Approximate values from a learned model for materials that may not exist (not calculations).

We ran ML-r2SCAN on BiMg₂GaO₆ (space group R3, rhombohedral) and found that its CBM effective mass is 0.37 m_e.
When FrAsH4 (space group Cmcm) is calculated with ML-r2SCAN, the CBM effective mass is 0.54 m_e.